# ML estimates for known or invented materials

With ML-DFT (r2SCAN), we obtain for Y5BAu4 in #123 a dip reflectance of 34.0 %. With ML-DFT (r2SCAN), we obtain for MgMn2Si2 in #139 a dip reflectance of 45.2 %. Calculations on Au2ScPt3Si4 in #115 with ML-DFT (r2SCAN) yield a dip reflectance of 44.8 %. With ML-DFT (r2SCAN), we obtain for Ru2FeIn in #123 a dip reflectance of 53.7 %.